Estimates, from a fitted model

# ML-estimated band gap [eV]; ML-estimated average atomic volume [Å³]
CsGdCd₀.₂Zn₀.₈Te₃ (No. 63) = 2.07, 36
Ce0.74Sm0.26O1.9 = 3.15, 13.6
fluorine (F) = 6.13, 15.2
Sb₂AuSe₄Br (No. 12) = 1.28, 27
Si₃Ir₂Se₃ = 1.10, 18.3
CaTiV₂O₈ (calcium titanium vanadium oxide) (No. 12) = 2.54, 13.1
Na₂IrO₀.₇₅Se₂.₂₅ = 0.86, 19.9
NaNiB₅O₉ = 3.96, 9.8
Li₁₉Rb₂As₁₂SbIn₆ = 1.09, 21
Zn₁.₀₀₇Te₀.₉₄₅Sb₀.₀₄₆₁As₀.₀₀₂₉ = 2.06, 28
MgZn₂S₃ (magnesium zinc sulfide) = 4.05, 21
Cs-Au-Rh compound CsAu₀.₉Rh₀.₁ = 1.74, 39
Al₂SnIn₂O₈ (aluminum tin indium oxide) = 4.19, 11.4
Cs₄CuSb₁.₉P₀.₁Cl₁₂ = 1.38, 31
Tl₀.₇₄In₀.₈Sn₀.₂₆Se₂ (thallium indium tin selenide) = 1.69, 29
La4BiGaS9 = 2.04, 24
EuTl₂SiSe₄ = 1.73, 29
Ho₀.₄Dy₁.₆Tc₂O₇ (holmium dysprosium technetium oxide) = 1.31, 12.1
SrGeAg₂Se₄ (No. 40) = 1.43, 25
Al₀.₀₆Ga₀.₉₄P (aluminum gallium phosphide) = 2.27, 20
In2CuAs0.96P0.04Se2 = 0.78, 25
ZnSe₀.₅₈S₀.₄₂ = 2.93, 21
LaMnZnSi₅N₉ = 3.56, 11.5
RbTaMnSe₂O₉ = 3.43, 15.5